Crystal; Functional; Remark; Electron barrier [eV]
cubic TaN(100)/t-ZrO2(100) interface; ML-r²SCAN+rVV10 with HSE06 band edges; this method failed a lab check; 1.00
TaN(10-10) (P-62m)/orthorhombic CaB2O4(101) interface; ML-r²SCAN+rVV10 with HSE06 band edges; this method failed a lab check; 2.41
tetragonal Ir3Si(001)/tetragonal Sr4As2O(001) interface; ML-r²SCAN+rVV10 with HSE06 band edges; this method failed a lab check; 0.37
fcc Cu(111)/rhombohedral LiTaO3(11-20) interface; ML-r²SCAN+rVV10 with HSE06 band edges; this method failed a lab check; 1.13
cubic HfN(100)/rhombohedral Ca2AsI(0001) interface, coincidence cell 3; ML-r²SCAN+rVV10 with HSE06 band edges; this method failed a lab check; 0.42
P63/mmc Co(0001) on P63/m Mg5P3O12F(0001); ML-r²SCAN+rVV10 with HSE06 band edges; this method failed a lab check; 3.65
Pm-3m ThRh3(100) on Fm-3m MgO(100); ML-r²SCAN+rVV10 with HSE06 band edges; this method failed a lab check; 3.52
rutile-type RuO2(110)/spinel ZnCr2O4(100) interface; ML-r²SCAN+rVV10 with HSE06 band edges; this method failed a lab check; 2.66
C2/m CoGe(001) on I4/mmm Ca4Sb2O(001); ML-r²SCAN+rVV10 with HSE06 band edges; this method failed a lab check; 0.65
cubic ThN(100)/orthorhombic SrH2(011) interface; ML-r²SCAN+rVV10 with HSE06 band edges; this method failed a lab check; 0.68
tetragonal TaAs(001)/cubic ZrO2(110) interface; ML-r²SCAN+rVV10 with HSE06 band edges; this method failed a lab check; 0.74
body-centered cubic V(111)/cubic MgTe2(100) interface; ML-r²SCAN+rVV10 with HSE06 band edges; this method failed a lab check; 0.74
rock-salt NbN(100)/half-Heusler NbFeSb(110) interface; ML-r²SCAN+rVV10 with HSE06 band edges; this method failed a lab check; 0.68
WC-type ZrTe(10-11)/DyGdO3(111) (Pnma) interface; ML-r²SCAN+rVV10 with HSE06 band edges; "this method failed a lab check; 4f levels left out"; 2.00
CrB-type TaB(001)/orthorhombic K2PtS2(001) interface; ML-r²SCAN+rVV10 with HSE06 band edges; this method failed a lab check; 0.43
body-centered cubic Ta(110)/cubic AlP(110) interface; ML-r²SCAN+rVV10 with HSE06 band edges; this method failed a lab check; 0.46
B2 PrCd(110)/rhombohedral FeBO3(0001) interface; ML-r²SCAN+rVV10 with HSE06 band edges; "this method failed a lab check; 4f levels left out"; 0.95
cubic Pd13Te3(100)/cubic KCl(100) interface; ML-r²SCAN+rVV10 with HSE06 band edges; this method failed a lab check; 2.56
P6222 NbSi2(10-10) on I4/mmm Ba2ZrO4(001); ML-r²SCAN+rVV10 with HSE06 band edges; this method failed a lab check; 0.58
cubic TiW(110) [bcc (110)]/hexagonal MoTe2(0001) interface; ML-r²SCAN+rVV10 with HSE06 band edges; this method failed a lab check; 0.42
orthorhombic Mo2C(101)/cubic RbCl(110) interface, coincidence cell 4; ML-r²SCAN+rVV10 with HSE06 band edges; this method failed a lab check; 1.34
tetragonal Ni3P(110)/cubic CrN(100) interface; ML-r²SCAN+rVV10 with HSE06 band edges; this method failed a lab check; 0.50
cubic TiN(100)/trigonal Hf2N2S(0001) interface; ML-r²SCAN+rVV10 with HSE06 band edges; this method failed a lab check; -0.07
hexagonal Co(10-11)/cubic GaSb(111)A interface; ML-r²SCAN+rVV10 with HSE06 band edges; this method failed a lab check; 0.52